These calculated values have been blurred a little, so none is exact

Within approximate HSE06, Al on Si's site next to F on O's site in alpha-quartz SiO2 in P3221 is found to have an E_bind for Al_Si (q = -1) + F_O (q = +1) -> (Al_Si–F_O) (q = 0) (positive = bound) of 2.38 eV.
Within approximate HSE06, a complex of Sn incorporated on the Ga sublattice and Be incorporated on the Ga sublattice in zinc-blende GaAs is found to have an E_bind for Be_Ga (q = -1) + Sn_Ga (q = +1) -> (Be_Ga–Sn_Ga) (q = 0) (positive = bound) of 0.09 eV.
Within approximate HSE06, a complex of a vacancy on the Zn sublattice and In incorporated on the Zn sublattice in sphalerite ZnSe is found to have an E_bind for neutral pair from neutral constituents (positive = bound) of 1.92 eV.
Within approximate HSE06, F on O's site next to a vacancy of O in MgO in Fm-3m is found to have an E_bind for F_O (q = +1) + V_O (q = +2) -> (F_O–V_O) (q = +3) (positive = bound) of -0.82 eV.